These calculated values have been blurred a little, so none is exact

Crystal & System & Theory & Thermodynamic +1/0 level above the valence band [eV] \\
\hline
sphalerite (ZnS) & substitutional Ag on the Zn sublattice paired with a H atom at an interstitial site & approximate HSE06 & 0.28 \\